Estimates, from a fitted model

Table. ML-estimated modulus of compression [GPa].
TaSbCr₂O₈, 195
Er₂ZnO₄ (space group Fd3̄m), 145
EuPd₃B₀.₄₃₂P₀.₀₄₈, 130
H9Ti6BrN4O, 77
Al₄Rh₆S₁₅, 111
Si₂Cu, 112
Cu1.69Ni0.31O, 117
NbCoSi (space group Pnma), 221
InO₁₀As₂S, 41.1
NiGe₂P₃, 96
DyP₀.₃V₀.₇O₄, 139
Mg₂MnH₆, 66
Y₅Al₄, 66
Sr₀.₀₁Ca₀.₀₃Zn₀.₀₉₆Ni₀.₈₆₄CO₃, 129
Fe2.925Ca0.081Mg0.069Al1.9Ge0.15Si2.85O12, 178
Sn2PdSe4, 45.2
Sn₇Fe₃ (space group Im3̄m), 91
Ca₃₂Ge₁₆O₆₃, 94
Ca₂Zr₂SnPbO₁₀ (space group C2), 142
MnAgSb (space group F4̄3m), 54
Fe0.86Ni0.15S, 83
MnSn (space group P6₃/mmc), 60
EuH₁₃Pt₁₀C, 123
TbRe₂GeC (space group Cmcm), 183